Estimates, from a fitted model

Columns: ML-estimated E_g [electron volts]; ML-estimated thermal conductivity λ [W/(m K)]; ML-estimated bulk modulus [gigapascals]
zinc manganese sulfide Zn₀.₉₁Mn₀.₀₉S = 3.47 6.1 76
Tl₆Cu₀.₉₅Mn₀.₀₅Te₂O₁₀ = 2.26 1.15 48.2
Cu₂GeSe₁.₆₆S₁.₃₄ = 1.27 1.44 71
AgTa₂PS₁₀ = 1.81 1.47 24.9
lithium molybdenum oxide LiMoO₃ = 1.11 12.7 123
Cd₀.₆Hg₀.₁₅In₂.₁Ag₀.₂Te₄ = 0.83 0.77 28.2
Eu₄Cl₄.₈Br₁.₂O = 2.86 1.01 42.2
PrCdAgS3 = 2.14 0.82 60
indium chloride InCl₃ = 5.10 1.69 13.4
indium gallium antimonide In₀.₈Ga₀.₂Sb = 0.24 5.8 48.6
Ga6PbSe0.1Te9.9 = 1.04 0.93 29.7
In₂Sr₅P₃F₇ = 1.82 2.06 60
SnH₅CI₂.₇Br₀.₃N₂ = 1.62 1.12 9.9
LaFe₀.₄₅B₀.₅₅S₃ = 1.47 1.36 63
Ga₂Na₂SiS₆ = 3.64 1.43 29.2
strontium rhodium niobium sulfide Sr₂RhNbS₆ = 1.03 1.23 73
cobalt tin aluminum sulfide Co₃Sn₀.₅Al₁.₅S₂ = 0.52 3.09 118
Cd₂GeSiAs₄ = 1.07 3.44 71
Sr2PtZrO6 = 2.52 4.06 167
LaLiSb₄O₁₂ = 3.77 4.15 131
Cs3Sb2Br7.34I1.66 = 2.37 0.287 13.4
rubidium lutetium indium sulfide RbLu₀.₉₂In₀.₀₈S₂ = 3.83 2.22 48.8
Gd₄SiSe₄O₄ = 1.99 1.54 90
Cs₃.₉₈K₀.₀₂HgSe₄HO₀.₅ (P2₁/c, no. 14) = 1.76 0.341 14.9
K₂HgTe₂H₄O₂ = 1.95 0.93 17.1
AlN0.9P0.1 = 4.92 24.1 187
PSPt = 1.22 8.5 127
Tl₂Si₀.₇Ge₀.₃Se₃ = 1.63 0.319 20.8
cesium cerium telluride CsCeTe₄ = 1.02 0.75 24.8
YZrP4 = 0.60 3.66 102
GdClW₀.₉₉Re₀.₀₁O₄ = 3.75 2.54 68
Mn₁.₆₁Li₀.₉₇Pt₀.₀₀₈₄Fe₀.₄₁₁₆O₄ (Fd-3m, no. 227) = 1.17 3.54 132